Surrogate-model predictions

According to ML-r2SCAN+rVV10, the Ni2Si(101)/TaBO4(110) interface (remark: this method failed a lab check: work of separation) has an ideal work of separation (W_sep) of 1.37 J/m².

According to ML-r2SCAN+rVV10, the TbZn(110)/CoSn2(101) interface has an ideal work of separation (W_sep) of 2.08 J/m².

According to ML-r2SCAN+rVV10, the PrMg2(111)/ThN(111) interface has an ideal work of separation (W_sep) of 2.45 J/m².

At the ML-r2SCAN+rVV10 level, the SnSe2(0001)/Sr4As2O(001) interface shows an ideal work of separation (W_sep) of 0.73 J/m².

At the ML-r2SCAN+rVV10 level, the PdCoO2(0001)/Si2N2O(100) interface (remark: this method failed a lab check: work of separation) shows an ideal work of separation (W_sep) of 2.99 J/m².

According to ML-r2SCAN+rVV10, Cr(110) on Ca-ended CaZrO3(010) (orthorhombic perovskite structure) (remark: this method failed a lab check: a work of adhesion's change between two substrates) has a separation work of 1.3 J/m².

According to ML-r2SCAN+rVV10, the CuAl2(110)/HfSiS(001) interface has an ideal work of separation (W_sep) of 0.61 J/m².

At the ML-r2SCAN+rVV10 level, P63/mmc Ti2GaC(0001) on Pm-3n V3Sb(111) shows an ideal work of separation (W_sep) of 3.93 J/m².